Neural-network predictions for known or invented materials (not calculations).

| Compound | Space group | Case | Method | Lattice contribution to thermal conductivity in the isotopically pure limit [W/m-K] |
|---|---|---|---|---|
| As2 Mg1 Si1 | I4̄2d | temperature: 300 K | ML-r2SCAN | 20.8 |